YZn2Al5 in #71 was studied in ML-r2SCAN meta-GGA, where its plasma energy ħω_p equals 5.54 eV. Within ML-r2SCAN on a learned potential's paths, O diffusion via vacancies in K4V2O3(SO4)4 in #2 (ion charge: -2, path: the easiest) is found to have a migration energy barrier of 0.70 eV.